| crystal | symmetry | functional | small-sphere absorption in water over the 400–700 nm range [μm²/μm³] |
|---|---|---|---|
| Sc6Cu2Al | #71 | ML-r2SCAN | 23.1 |